Estimates from a network trained on simulations for known or invented materials (not simulated directly):

With ML-r2SCAN, we obtain for Zr₄BeB₇ in P-6m2 a hydrostatic bulk modulus of 223 GPa.
With ML-r2SCAN, we obtain for LaPdGa3 in I-4m2 (remark: probably metallic, and in good metals electrons carry most of the heat) a minimum lattice thermal conductivity of 0.693 W/(m K).
Calculations on La5GeBi2 in Pbam with ML-r²SCAN+rVV10 yield a highest plasma frequency of 2.05 eV.
Calculations on La₂TeS₂ in P-3m1 with ML-r²SCAN+rVV10 and r²SCAN yield a hole polaron mass of 0.80 m_e.
With ML-r²SCAN with HSE06 band edges, we obtain for Pm_Ca in CaInF₅ in C2/c (under the most favorable growth conditions for the defect) (remark: further charges may be stable) a formation energy with Fermi level at valence band top (charge +1) of -4.67 eV.
Calculations on Li₈Ca₅MgSi₄N₁₂ in C2/m with ML-r2SCAN yield a net magnetic moment of 0.000 μB per atom.
With ML-r2SCAN, we obtain for Y₄IrCr₃ in Pmm2 a reflectance (633 nm) of 50.9 %.
Calculations on SrIrSn₂ in Cmcm with ML-r2SCAN yield a net magnetic moment of 0.000 μB per atom.
Calculations on the (10-11) surface of CeS in R-3m with ML-r2SCAN yield a tensile surface stress averaged over directions of 0.17 N/m.
With ML-r2SCAN, we obtain for YCoIn₂ in Cmcm a lead of parallel spins over the best other order of -18 meV per magnetic atom.
Calculations on Ba₂P₂Se₆ in P321 with ML-r²SCAN+rVV10 shifted to the HSE06 gap yield an onset of direct absorption at 10 per μm of 3.38 eV.
With ML-r2SCAN, we obtain for CsPH₂SO₃ in P2₁/c a reflectance below the gap of 0.0533.
With ML-r2SCAN, we obtain for Ti₈Fe₄Co₄Si₇Ge₇ in I4/mmm a lead of parallel spins over the best other order of -5 meV per magnetic atom.
Calculations on Sm₂O₂Te in I4/mmm with ML-r2SCAN yield an elastic constant (C44) of 23.2 GPa.
Calculations on a (2 0 -1) slab of Ag₂BeO₂(PO₄) in C2/m with ML-r2SCAN yield a tensile surface stress averaged over directions of 0.34 N/m.
With ML-r²SCAN+U, we obtain for B₃W(PO₄)₆ in R3 a Young's modulus of 84 GPa.
With ML-r2SCAN, we obtain for YSc₄Sn₂Ir₃ in R3m an elastic constant (C12) of 97 GPa.
With ML-r2SCAN, we obtain for Mg₈VFe₇Co₁₆C₈ in P1 an interband ε2 (2 eV) of 19.3.
With ML-r2SCAN, we obtain for Mg₂BeZnS₄ in I-42d (at 300 kelvin) a lattice thermal conductivity in 100 nm grains of 7.1 W/(m K).
With ML-r2SCAN, we obtain for Sr₂La₂MgZn₁₂In in P-3m1 a sunlight absorbed by an opaque piece of 29.8 %.
With ML-r²SCAN+rVV10, we obtain for Pt₃Sn(111) on brookite-structured TiO₂(110) (remark: this method failed a lab check) a work of adhesion (at most twice the metal's surface energy) of 0.77 J/m².
Calculations on Mg₂(InO₃)F in R-3c with ML-r2SCAN yield a r2SCAN gap without the coupling of 2.94 eV.
Calculations on Sc₇In₂₄GaS₄₈ in R3 with ML-r²SCAN + SOC yield a valence spin splitting coefficient α of 0.0713 eV Å.
With ML-r2SCAN, we obtain for Co5Al4 in I4/mmm a magnetisation of 0.560 T.